formula & space group & theory & reflectance (dip in reflectance) [%] \\
\hline
vanadium gold carbide (V$_3$AuC$_2$) & P-3m1 & ML-r2SCAN meta-GGA & 49 \\